Machine-learning estimates, not calculations

β-Ga2O3 [C2/m], vacant Ga site beside the Ga vacancy by ML-predicted HSE06 => complex binding energy, v_Ga(-2) + v_Ga(-2) → v_Ga–v_Ga(-4) -0.24 eV
zinc-blende GaSb [F-43m], C on Sb's site next to Ga on Sb's site by ML-estimated HSE06 => binding energy of the complex formed via C_Sb(-1) + Ga_Sb(-1) → C_Sb–Ga_Sb(-2) -0.12 eV
bixbyite Y2O3, C_O-K_Y complex by estimated HSE06 => binding energy (positive if they attract) (C_O(-1) + K_Y(-2) → C_O–K_Y(-3)) -0.59 eV
diamond cubic Si [Fd-3m], Fe on Si's site next to interstitial vanadium (V, which isn't a vacancy) by ML-estimated HSE06 hybrid DFT => binding energy (positive if they attract) (between neutral defects) 0.82 eV
wurtzite GaN, substitutional Hf on the Ga site with a single H interstitial as its nearest neighbour by surrogate HSE06 => complex binding energy with E_F at the conduction band's bottom 1.19 eV
wurtzite AlN, nearest-neighbour pair of the P-on-Al substitution and a single Mn atom replacing Al by ML-predicted HSE06 => binding energy (positive if they attract) (Mn_Al(+1) + P_Al(+2) → Mn_Al–P_Al(+3)) -0.79 eV
rock-salt MgO, Sc on Mg's site next to Y on Mg's site by estimated HSE06 => binding energy in the neutral charge state 0.6 eV
Hf0.5Zr0.5O2 in hafnia's polar orthorhombic form, with Hf and Zr in alternate (001) planes, Mg-on-Hf substitution next to the Re-on-Zr substitution by surrogate HSE06 => binding energy for Mg_Hf(0) + Re_Zr(+3) → Mg_Hf–Re_Zr(+3) 0.39 eV
crystalline InGaZnO4, with Ga and Zn ordered in rows, Zr-on-Ga substitution next to the Ba-on-In substitution by ML-estimated HSE06 => pair binding energy (Ba_In(0) + Zr_Ga(+1) → Ba_In–Zr_Ga(+1)) 0.16 eV
ferroelectric orthorhombic HfO2, As_O-Mn_i complex by ML-predicted HSE06 => binding energy of the +4 complex 0.57 eV
monoclinic ZrO2 [P21/c], complex of Se replacing an O atom and interstitial Na by ML-predicted HSE06 => binding energy at E_F = the conduction band's bottom 0.45 eV
wurtzite ZnO [P63mc], In_Zn-Sc_Zn complex by ML-estimated HSE06 => charge-conserving binding energy for In_Zn(+1) + Sc_Zn(+1) → In_Zn–Sc_Zn(+2) -0.45 eV
HfSiO4 [I41/amd], La on Si's site next to interstitial N by ML-predicted HSE06 => binding energy with pair and constituents neutral 2.41 eV
alpha-quartz SiO2 [P3221], nearest-neighbour configuration of Fe at a site normally held by Si and the Hf_Si substitutional defect by estimated HSE06 => pair binding energy (Fe_Si(+1) + Hf_Si(0) → Fe_Si–Hf_Si(+1)) 0.31 eV
2H-MoS2 [P63/mmc], Y_Mo substitutional defect immediately neighbouring the In_Mo substitutional defect by ML-HSE06 => neutral binding energy 0.16 eV
tungstenite (WS2) [P63/mmc], Ti_W substitutional defect in the first coordination shell of one Y atom in place of a host W atom by ML-HSE06 => energy released by the reaction Ti_W(0) + Y_W(-1) → Ti_W–Y_W(-1) 0.44 eV
rutile SnO2, Cu-on-Sn substitution and an extra H atom between lattice sites side by side by estimated HSE06 => binding energy (positive if they attract) (Cu_Sn(-1) + H_i(+1) → Cu_Sn–H_i(0)) 1.25 eV
4H-SiC [P63mc], nearest-neighbor pair of interstitial C and F at a C site by ML-predicted HSE06 => binding energy of the +2 complex 2.88 eV
α-Al2O3, lithium replacing an aluminum atom next to sodium at an aluminum site by ML-HSE06 => binding energy (positive if they attract) (Li_Al(+1) + Na_Al(0) → Li_Al–Na_Al(+1)) 1.7 eV
rutile GeO2, Mn interstitial beside a missing Ge atom by ML-HSE06 => binding energy of the neutral pair 7.78 eV
β-Si3N4, O_i defect and a single Cr interstitial on neighbouring sites by ML-estimated HSE06 => Fermi-level-dependent binding energy at mid-gap 2.18 eV
bixbyite In2O3 [Ia-3], nearest-neighbour configuration of substitutional Be on the In site and Cl on the O sublattice by ML-HSE06 => energy gain upon Be_In(+1) + Cl_O(+1) → Be_In–Cl_O(+2) 0.54 eV
tetragonal SrTiO3, Ca atom occupying a Ti site next to F on the O site by estimated HSE06 => pair binding energy at total charge -1 0.22 eV
hexagonal La2O3, Al on La's site next to C on La's site by ML-predicted HSE06 => fixed-charge binding energy for Al_La(+1) + C_La(+3) → Al_La–C_La(+4) 0.51 eV